Machine-learning estimates, not calculations

Within ML-predicted r2SCAN+rVV10, hexagonal Ho(0001) on hexagonal Pd<sub>2</sub>Si(0001) is found to have an interfacial work of separation of 3.8 J/m2. P4/mmm NbIr(110) on P42/mnm SnO2(100) was studied in ML-predicted r2SCAN+rVV10 (remark: this method failed a lab check: work of separation), where its interfacial work of separation equals 3.14 J/m2. TiN(001) on Si-ended CoSi(111) (FeSi structure) was studied in ML-predicted r2SCAN+rVV10 (remark: this method has passed no lab check, and failed one on pairs that react), where its interfacial work of separation equals 1.88 J/m2. Pnma Ir2Si(001) on P4/nmm ZrSiS(001) was studied in ML-predicted r2SCAN+rVV10, where its interfacial work of separation equals 1.26 J/m2. P4/mmm FePd(101) on I4/mmm TaNi2(112) was studied in ML-predicted r2SCAN+rVV10, where its interfacial work of separation equals 4.08 J/m2. cubic PbSe(100) on tetragonal Ca<sub>2</sub>ZnN<sub>2</sub>(001) was studied in ML-predicted r2SCAN+rVV10, where its interfacial work of separation equals 0.65 J/m2. cubic PdCu<sub>3</sub>(110) on rhombohedral LaAlO<sub>3</sub>(10-14) was studied in ML-predicted r2SCAN+rVV10 (remark: this method failed a lab check: work of separation), where its interfacial work of separation equals 1.53 J/m2. Within ML-predicted r2SCAN+rVV10, cubic ScSb(100) on rhombohedral CuInO<sub>2</sub>(11-20) (remark: this method failed a lab check: work of separation) is found to have an interfacial work of separation of 1.4 J/m2.